Surrogate-model predictions

ML-r²SCAN+rVV10 run on NdPt2(110) on top of Mo(110) finished: interfacial work of separation = 3.9 J m-2
ML-r²SCAN+rVV10 run on Mo2B(101) on top of c-BN(100) (remark: this method failed a lab check: work of separation) finished: interfacial work of separation = 4.3 J m-2
ML-r²SCAN+rVV10 run on TlErS2(0001) on top of AlAs(111)A finished: interfacial work of separation = 0.4 J m-2
ML-r²SCAN+rVV10 run on Pm-3m HoRh(100) on Cmcm CrB(111) finished: interfacial work of separation = 4.2 J m-2
ML-r²SCAN+rVV10 run on Fm-3m YH2(111) on P-3m1 CaI2(0001) (remark: this method failed a lab check: work of separation) finished: interfacial work of separation = 0.2 J m-2
ML-r²SCAN+rVV10 run on Y3TaO7(100) on top of cubic CdS(110) finished: interfacial work of separation = 0.9 J m-2
ML-r²SCAN+rVV10 run on V3S(110) on top of MgSb2O6(100) (remark: this method failed a lab check: work of separation) finished: interfacial work of separation = 3.4 J m-2
ML-r²SCAN+rVV10 run on Sr(111) in contact with cubic perovskite-type KTaO3(110) (remark: this method failed a lab check: a work of adhesion's change between two substrates) finished: interfacial work of separation = 1.1 J m-2
ML-r²SCAN+rVV10 run on NbIr3(111) on top of SiS2(100) (remark: this method failed a lab check: work of separation) finished: interfacial work of separation = 1.7 J m-2
ML-r²SCAN+rVV10 run on NiSi(001) on top of RbHoO2(10-14) (remark: this method failed a lab check: work of separation) finished: interfacial work of separation = 1.4 J m-2
ML-r²SCAN+rVV10 run on Pm-3m TbMg(100) on Pm-3m SrTl(110) finished: interfacial work of separation = 1.6 J m-2
ML-r²SCAN+rVV10 run on WC(11-20) on top of Pd3Te2(021) finished: interfacial work of separation = 2.9 J m-2